# Machine-learning estimates (not simulated directly)

Calculations on La3Rh4Sb4 (Immm) with ML-r2SCAN meta-GGA yield a reflectance (650 nm) of 47 %.

Calculations on CsHgF3 (Pm-3m) with ML-r2SCAN + SOC yield a valence spin splitting of 0.0 meV.

Calculations on ScMo₂Pd₄Pt₂ (No. 123) with ML-r2SCAN meta-GGA yield a rms Fermi velocity of 4.0 ×10⁵ m/s.

Calculations on SbPtSe (P213) with ML-r2SCAN meta-GGA yield a mean phonon frequency of 128 cm-1.

Calculations on N on Te's site in Ag2HgGeTe2S2 (C2) (in the growth that favours it most) with ML-r2SCAN+rVV10 with HSE06 band edges (remark: further charges may be stable) yield a formation energy with Fermi level at valence band top (charge -1) of 3.6 eV.

With ML-r2SCAN meta-GGA, we obtain for Ni₄Cu (No. 71) a plasmonic quality −ε1/ε2 at 633 nm of 0.8.

With ML-r2SCAN+U, we obtain for Cs4ZrMn3FeO11 (R-3m) a hole density of states mass of 6 m_e.

With ML-r2SCAN+U shifted to the HSE06 gap, we obtain for Ra16Y7BiSb8O48 (Pm) a refractive index at 589 nm (along c) of 2.0.

Calculations on In0.125Ga0.875As/Al0.5625Ga0.4375P on ZnSe0.9375Te0.0625(110) with ML-HSE06 + SOC yield an estimated first layer's gap of 1.1 eV.

Calculations on Mg₂V₂O₇ (No. 15) with ML-r2SCAN + SOC yield a conduction spin splitting of 0 meV.

With ML-r2SCAN meta-GGA, we obtain for La₈Ti₄Zn₈BiPC₁₀ (No. 187) an absorption of a small sphere in water (400 to 700 nm) of 16 μm²/μm³.

With ML-r2SCAN meta-GGA, we obtain for CaAl2 (Fd-3m) a vibrational free energy (1000 K) of -329 meV/atom.

With ML-r2SCAN meta-GGA, we obtain for Ba₂Ga₃Ag₃SnO₉ (No. 5) an electron polaron mass of 1.3 m_e.

With ML-r2SCAN and r2SCAN+rVV10, we obtain for Pa₂O₂SeS₂ (No. 166) a highest polar longitudinal frequency of 596 cm-1.

Calculations on AlMoO₄ (No. 109) with ML-r2SCAN+U and HSE06 yield a largest shear d of 5 pC/N.

Calculations on Ba₂ZnC₂ (No. 12) with ML-r2SCAN meta-GGA yield a highest plasma frequency of 2.8 eV.